Approximate values: calculated results with some random noise added.

If you need the peak energy of the highest guest-atom jump for migration of the W_{Hf}–V_{Hf} pair in hafnium oxide (HfO₂) (P2₁/c, #14, monoclinic, q=-2) (remark: The r2SCAN search in the smaller supercell gave a path whose top lies 0.2 eV above this path's highest saddle in that same cell), approximate HSE06 hybrid DFT gives 3.2 eV.
As for migration of the N_{O}–V_{O} pair in germanium dioxide (GeO₂) (P4₂/mnm, #136, rutile, q=+1), the peak energy of the highest guest-atom jump with approximate r2SCAN meta-GGA comes out at about 2.04 eV.
The approximate r2SCAN meta-GGA value of the migration barrier within the (0 0 1) plane for interstitial aluminum diffusion in lithium tantalate (LiTaO₃) (R3c, #161, rhombohedral, q=+3) is about 2.42 eV.
For a system consisting of H as an interstitial at the interface of In0.5Al0.5P on In0.5Ga0.5P(001) (1.55×10¹⁴ per cm²), the approximate r2SCAN meta-GGA partition energy in In₀.₅Al₀.₅P relative to In₀.₅Ga₀.₅P is 0.13 eV.
With exchange and correlation described by approximate r2SCAN meta-GGA, the (+1/0) charge transition level above the VBM for an oxygen–boron defect pair (Oᵢ–B_{Si}) in beta-silicon nitride (remark: B_Si–O_i(+1) can rearrange into a lower defect; B_Si–O_i(0) can rearrange into a lower defect; B_Si–O_i can rearrange into a lower defect) is about 0.40 eV.
We consider Al for Si in plane 3 (site 3, with 4 Si as neighbours) at a contact of amorphous Ni0.50Si0.50 on Si, sample 4, for which the approximate HSE06+SOC impurity segregation energy from the bulk is about -0.56 eV.
Method: approximate r2SCAN meta-GGA; property: (+1/0) charge transition level above the VBM; structure: a hydrogen–calcium defect pair (Hᵢ–Ca_{Al}) in w-aluminum nitride; value: 0.85 eV.
The approximate r2SCAN meta-GGA number for the complex binding energy (Sc_{Hf}⁰ + Sr_{Hf}⁺² ⇌ (Sc_{Hf}–Sr_{Hf})⁺², energy cost of separating the pair) of a strontium–scandium defect pair (SrHf–ScHf) in hafnium oxide (HfO₂) (Pca2₁, #29) (remark: the host may rearrange around Sc_Hf–Sr_Hf(+2); the host may rearrange around Sr_Hf(+2)) is about 0.5 eV.
Question: For In for Si in plane 1 (site 1, with 1 Ti and 4 Si as neighbours) at a contact of amorphous Ti0.50Si0.50 on Si, sample 10, what is the ΦBn shift in approximate r2SCAN (VASP, relaxed, k points: 4, spin orbit: False)? Answer: about 0.19 eV.
